Machine-learning estimates, not calculations

cubic BaZrO₃(100) grown on cubic CaS(100) by ML-estimated r²SCAN+rVV10 => work of separation per unit area 1.48 J m⁻²
cubic BP(111)A grown on hexagonal LiO(0001) by ML-estimated r²SCAN+rVV10 => work of separation per unit area 1.49 J m⁻²
cubic AuZn(111) grown on trigonal V₆C₅(0001) by ML-estimated r²SCAN+rVV10 => work of separation per unit area 2.61 J m⁻²
orthorhombic PbCl₂(001) grown on rock-salt LiF(100) by ML-estimated r²SCAN+rVV10 => work of separation per unit area 0.26 J m⁻²
tetragonal Sn(110) grown on orthorhombic RuB₂(001) by ML-estimated r²SCAN+rVV10 => work of separation per unit area 2.48 J m⁻²
cubic MgAu(110) grown on fcc Pt(110) by ML-estimated r²SCAN+rVV10 => work of separation per unit area 3.41 J m⁻²
orthorhombic BaZnOS(110) grown on cubic HfO₂(110) by ML-estimated r²SCAN+rVV10 => work of separation per unit area 1.55 J m⁻²
β-ThCl₄(101) grown on tetragonal ZnSnAs₂(110) by ML-estimated r²SCAN+rVV10 => work of separation per unit area 0.34 J m⁻²
Pm-3m HfIr3(111) on Pm-3m TbMg(111) by ML-estimated r²SCAN+rVV10 => work of separation per unit area 3.64 J m⁻²
cubic LaPd₃(111) grown on orthorhombic SrZnO₂(001) by ML-estimated r²SCAN+rVV10 (remark: this method failed a lab check: work of separation) => work of separation per unit area 1.53 J m⁻²
Sb(0001) bonded to brookite-structured TiO₂(001) by ML-estimated r²SCAN+rVV10 (remark: this method failed a lab check: a work of adhesion's change between two substrates) => interface separation energy 0.28 J m⁻²
hexagonal InN(112̄0) grown on ilmenite-type CaSnO₃(011̄2) by ML-estimated r²SCAN+rVV10 => work of separation per unit area 2.4 J m⁻²